Within ML-r2SCAN+rVV10, Bi4Te5Se (Cm) is found to have a bulk modulus of 28.8 GPa.

Within ML-r2SCAN+rVV10, the (110) surface of Pd8N7Nb3 (Cmmm) is found to have a work function of 4.81 eV.

Within ML-r2SCAN+rVV10 with HSE06 band edges, Amm2 KNbO3(010) on I-4 ZnGa2Se4(100) is found to have a valence offset (film less substrate) of -1.45 eV.

Within ML-RPBE, a (0001) slab of B36 Ca1 Sc17 (R-3m, no. 166) is found to have an adsorption energy of H by RPBE of -0.91 eV.

A (100) slab of Bi1 Ca4 Sb1 Te1 (I2₁2₁2₁, no. 24) was studied in ML-r2SCAN+D4, where its surface energy equals 0.65 J/m².

Within ML-r²SCAN, a neutral Zn vacancy in Ca3Zn2Y3 (Cmcm) (Zn-rich) is found to have a formation energy of 1.21 eV.

Within ML-r2SCAN+rVV10, the KCl(110)/Y₂Si₂O₇(110) interface, coincidence cell 2 (remark: this method failed a lab check) is found to have a work of separation of 0.57 J/m².

Within ML-r²SCAN, In2 Ni4 Ru3 Sc3 Zr4 (Pmmm, no. 47) is found to have a plasma frequency of 2.96 eV.

Within ML-r2SCAN+rVV10, C14H16N6O2 (Cc) is found to have a hole mass of 9.3 m_e.

In₂AsP(110) covered by LaGe was studied in ML-r²SCAN, where its interface energy equals -0.58 J/m².

the Be(0001)/TiO₂(100) (rutile structure) interface was studied in ML-r2SCAN+rVV10 (remark: this method failed a lab check), where its work of separation equals 0.96 J/m².

RhSn on Si(001), with segregated Al was studied in ML-r2SCAN with HSE06 band edges (remark: this method failed a lab check), where its electron barrier equals 0.63 eV.